Predictions of a model fitted to DFT for materials that may not exist (not calculations):

We ran ML-DFT-r2SCAN on melt-quenched amorphous Sn0.43Zn0.38Ga0.19O1.525 (remark: a learned potential made the glass) and found that its static dielectric constant is 14.0. We ran ML-DFT-r2SCAN on TiB/ZnO(000-1) and found that its interface energy is -2.63 J/m². When Ca2CoAlCr2O8 (P6_3, hexagonal) is calculated with ML-DFT-HSE06, the electronic permittivity is 3.93. We ran ML-r2SCAN+U and HSE06 on Zn7MnFe6F34 (C2/m) and found that its static dielectric constant is 8.1.